# A fitted model's guesses for possibly hypothetical materials (not calculations)

[ML-DFT-r2SCAN] Ca2CuNiC2 (Pmmm): transverse wave speed cT = 3.30 km/s
[ML-DFT-r2SCAN] orthorhombic TmOsB2 (Pnma): transverse wave speed cT = 3.31 km/s